Rough figures, taken from calculations and perturbed at random

{"formula": "α-quartz SiO₂", "sg": "P3₂21, No. 154", "case": "As_Si–S_O", "xc": "approximate hybrid DFT (HSE06)", "E_b for As_Si¹⁺ + S_O⁰ ⇌ (As_Si–S_O)¹⁺ (isolated defects minus complex) [eV]": 1.41}
{"formula": "4H-SiC", "case": "Sc_Si–Hᵢ", "xc": "approximate hybrid DFT (HSE06)", "E_b for neutral defects (isolated defects minus complex) [eV]": 3.42}
{"formula": "HfZrO₄", "sg": "Pc, No. 7", "case": "Hᵢ–Oᵢ, alloy with ordered site occupancy", "xc": "approximate hybrid DFT (HSE06)", "E_b for Hᵢ¹⁺ + Oᵢ²⁻ ⇌ (Hᵢ–Oᵢ)¹⁻ (isolated defects minus complex) [eV]": 0.74}
{"formula": "HfO₂", "sg": "Pca2₁, No. 29", "case": "Al_Hf–Zr_Hf", "xc": "approximate hybrid DFT (HSE06)", "E_b for Al_Hf¹⁻ + Zr_Hf⁰ ⇌ (Al_Hf–Zr_Hf)¹⁻ (isolated defects minus complex) [eV]": -0.01}
{"formula": "molybdenite (MoS₂)", "sg": "P6₃/mmc, No. 194", "case": "C_S–W_Mo", "xc": "approximate hybrid DFT (HSE06)", "acceptor ionization energy (1-/0) [eV]": 0.37}
{"formula": "GaN", "case": "Al_Ga–P_N", "xc": "approximate hybrid DFT (HSE06)", "E_b for neutral defects (isolated defects minus complex) [eV]": 0.04}
{"formula": "cubic BN", "case": "S_N–Si_B", "xc": "approximate hybrid DFT (HSE06)", "E_b for S_N¹⁺ + Si_B¹⁻ ⇌ (S_N–Si_B)⁰ (isolated defects minus complex) [eV]": 0.44}
{"formula": "beta-Si₃N₄", "case": "C_Si–P_Si", "xc": "approximate hybrid DFT (HSE06)", "E_b for C_Si⁰ + P_Si¹⁻ ⇌ (C_Si–P_Si)¹⁻ (isolated defects minus complex) [eV]": 1.91}